Ac4SnAs2S (space group I4/mcm, No. 140) by ML-r2SCAN+rVV10 => shear modulus 35.4 GPa